Surrogate-model predictions

## 2H-MoS2, vacancy on the S sublattice immediately neighbouring Li occupying one Mo site
ML-HSE06 results
remark: shallow levels aren't counted
ε(0/-1) − E_V: 0.3 eV

## quartz-type GeO2, 1NN complex of In substituting for Ge with an extra O atom between lattice sites
ML-HSE06 results
defect-pair binding energy for In_Ge(-1) + O_i(+1) → In_Ge–O_i(0): 1.48 eV

## In0.5Ga0.5As, with In and Ga in alternate (001) planes (the real alloy is mostly random), B_int in the +3 charge state
estimated HSE06 results
migration barrier: 1.28 eV

## m-HfO2, N_i defect and P substituting for Hf on neighbouring sites
ML-estimated HSE06 results
binding energy (positive if they attract) (P_Hf(+1) + N_i(-3) → P_Hf–N_i(-2)): 2.54 eV